These calculated values have been blurred a little, so none is exact

[approximate HSE06] monoclinic HfO2, nearest-neighbor pair of a F_i interstitial and Ba at a Hf site (remark: Ba_Hf–F_i can rearrange into a lower defect; the host may rearrange around Ba_Hf(0); the host may rearrange around F_i(0); F_i can rearrange into a lower defect): binding energy of the neutral pair = 0.85 eV
[approximate HSE06] theta-Al2O3, Ga on Al's site next to a vacancy of O: binding energy for Ga_Al(0) + v_O(-1) → Ga_Al–v_O(-1) = 1.53 eV